Surrogate-model predictions

* m-hafnium oxide, Hf on the O site next to an O self-interstitial: ML-predicted hybrid DFT (HSE06) (remark: shallow levels aren't counted) charge-state transition level (2-/3-) referenced to the VBM 5.51 eV